Estimated by a model fitted to DFT

ML-estimated r2SCAN+rVV10 predicts that P21/c Co2Al9(001) on I4/mmm Sr2ZnN2(001) (remark: this method failed a lab check: work of separation) has an ideal work of separation of 1.93 J/m^2.
ML-estimated r2SCAN+rVV10 predicts that the bcc Cr (110)/cubic ScB12 (110) interface has an ideal work of separation of 5.32 J/m^2.
ML-estimated r2SCAN+rVV10 gives the orthorhombic Pt2Ge3 (100)/fcc Cu (110) interface an ideal work of separation of 2.86 J/m^2.
ML-estimated r2SCAN+rVV10 predicts that Pnnm PtGe2(010) on I4/mmm KrF2(112) (remark: this method failed a lab check: work of separation) has an ideal work of separation of 3.54 J/m^2.